Estimates from a network trained on simulations for real and hypothetical materials:

Calculations on C4H12Sb6O4S2 in C2/c with ML-r2SCAN+rVV10 shifted to the HSE06 gap yield an estimated onset–gap separation (E_onset − E_gap) of 0.22 eV.
Calculations on CsK2NpF8 in I-4m2 with ML-r2SCAN shifted to the HSE06 gap yield an estimated onset–gap separation (E_onset − E_gap) of 1.49 eV.
With ML-r2SCAN shifted to the HSE06 gap, we obtain for Ba5Sr8Ti10Se2O39 in C2/c an estimated onset–gap separation (E_onset − E_gap) of 0.43 eV.
Calculations on MnSnTeO6 in P-31c with ML-r2SCAN shifted to the HSE06 gap yield an estimated onset–gap separation (E_onset − E_gap) of 0.75 eV.
With ML-r2SCAN+rVV10 shifted to the HSE06 gap, we obtain for CaLaO2At in P2_1/m an estimated onset–gap separation (E_onset − E_gap) of 0.28 eV.
With ML-r2SCAN+rVV10 shifted to the HSE06 gap, we obtain for Ba4EuSnTe3S3 in P-3m1 an estimated onset–gap separation (E_onset − E_gap) of 0.13 eV.
Calculations on TaP4O12 in C2/c with ML-r2SCAN shifted to the HSE06 gap yield an estimated onset–gap separation (E_onset − E_gap) of 0.08 eV.
Calculations on Sc2F4Se in R-3m with ML-r2SCAN shifted to the HSE06 gap yield an estimated onset–gap separation (E_onset − E_gap) of 0.15 eV.